Values estimated by a neural network

- amorphous Al58Ni42 oxide: ML-r2SCAN with HSE06's shift (remark: a learned potential made the glass; this method failed a lab check) predicted Tauc-plot optical bandgap 4.4 eV
- amorphous Se0.52Sb0.29Te0.19: ML-r2SCAN with HSE06's shift (remark: a learned potential made the glass; this method failed a lab check) predicted Tauc-plot optical bandgap 1.0 eV
- amorphous Te0.48Ge0.21Zn0.17Mg0.14: ML-r2SCAN with HSE06's shift (remark: a learned potential made the glass; this method failed a lab check) predicted Tauc-plot optical bandgap 1.1 eV
- a-HfO2–Al2O3–SiO2 (60.5 mol% HfO2, 16.3 mol% Al2O3, 23.3 mol% SiO2): ML-r2SCAN with HSE06's shift (remark: a learned potential made the glass; this method failed a lab check) predicted Tauc-plot optical bandgap 5.8 eV
- amorphous Bi42N40Nb18 oxide: ML-r2SCAN with HSE06's shift (remark: a learned potential made the glass; this method failed a lab check) predicted Tauc-plot optical bandgap 3.8 eV
- amorphous Hf0.91Ge0.09Ox: ML-r2SCAN with HSE06's shift (remark: a learned potential made the glass; this method failed a lab check) predicted Tauc-plot optical bandgap 5.4 eV
- amorphous silicon barium zirconium oxynitride (Ba/(Si+Ba+Zr) = 0.35, Zr/(Si+Ba+Zr) = 0.15, N/(N+O) = 0.32): ML-r2SCAN with HSE06's shift (remark: a learned potential made the glass; this method failed a lab check) predicted Tauc-plot optical bandgap 3.9 eV
- amorphous Ti0.67Si0.33O2: ML-r2SCAN with HSE06's shift (remark: a learned potential made the glass; this method failed a lab check) predicted Tauc-plot optical bandgap 4.3 eV
- amorphous Ti0.36Ta0.25Si0.24Pb0.15O1.98: ML-r2SCAN with HSE06's shift (remark: a learned potential made the glass; this method failed a lab check) predicted Tauc-plot optical bandgap 4.2 eV
- amorphous Hf0.69Zr0.19Si0.12O2: ML-r2SCAN with HSE06's shift (remark: a learned potential made the glass; this method failed a lab check) predicted Tauc-plot optical bandgap 5.4 eV
- amorphous Ta0.65Ge0.35O2.33: ML-r2SCAN with HSE06's shift (remark: a learned potential made the glass; this method failed a lab check) predicted Tauc-plot optical bandgap 4.9 eV
- amorphous Si0.42Sr0.37Y0.21O1.52: ML-r2SCAN with HSE06's shift (remark: a learned potential made the glass; this method failed a lab check) predicted Tauc-plot optical bandgap 5.9 eV
- amorphous Si70Mg22Hf8 oxide: ML-r2SCAN with HSE06's shift (remark: a learned potential made the glass; this method failed a lab check) predicted Tauc-plot optical bandgap 6.4 eV
- amorphous Se0.47Te0.38Ge0.15: ML-r2SCAN with HSE06's shift (remark: a learned potential made the glass; this method failed a lab check) predicted Tauc-plot optical bandgap 1.0 eV
- amorphous Si32As9Te59: ML-r2SCAN with HSE06's shift (remark: a learned potential made the glass; this method failed a lab check) predicted Tauc-plot optical bandgap 1.1 eV
- amorphous Ta0.43Hf0.29Si0.28O2.21: ML-r2SCAN with HSE06's shift (remark: a learned potential made the glass; this method failed a lab check) predicted Tauc-plot optical bandgap 5.0 eV
- amorphous La45Ti39Hf16 oxide: ML-r2SCAN with HSE06's shift (remark: a learned potential made the glass; this method failed a lab check) predicted Tauc-plot optical bandgap 4.6 eV
- amorphous Ti0.61Nb0.34Ta0.05O2.2: ML-r2SCAN with HSE06's shift (remark: a learned potential made the glass; this method failed a lab check) predicted Tauc-plot optical bandgap 4.1 eV
- amorphous Se0.58Te0.33Ge0.09: ML-r2SCAN with HSE06's shift (remark: a learned potential made the glass; this method failed a lab check) predicted Tauc-plot optical bandgap 1.0 eV
- amorphous Se0.56La0.39Ge0.05: ML-r2SCAN with HSE06's shift (remark: a learned potential made the glass; this method failed a lab check) predicted Tauc-plot optical bandgap 2.4 eV
- amorphous Co74La11Sn10B5 oxide: ML-r2SCAN with HSE06's shift (remark: a learned potential made the glass; this method failed a lab check) predicted Tauc-plot optical bandgap 3.7 eV
- amorphous Al64Y20Ga16 oxide: ML-r2SCAN with HSE06's shift (remark: a learned potential made the glass; this method failed a lab check) predicted Tauc-plot optical bandgap 5.1 eV
- amorphous Ta57B24Ge11Al8 oxide: ML-r2SCAN with HSE06's shift (remark: a learned potential made the glass; this method failed a lab check) predicted Tauc-plot optical bandgap 4.9 eV
- amorphous Ga19Se81: ML-r2SCAN with HSE06's shift (remark: a learned potential made the glass; this method failed a lab check) predicted Tauc-plot optical bandgap 1.3 eV